# Machine-learning estimates for materials that may not exist

With ML-r2SCAN+U, we obtain for Ti3InNaO8 (space group P3m1) a highest longitudinal piezoelectric charge constant d of 11 pC/N.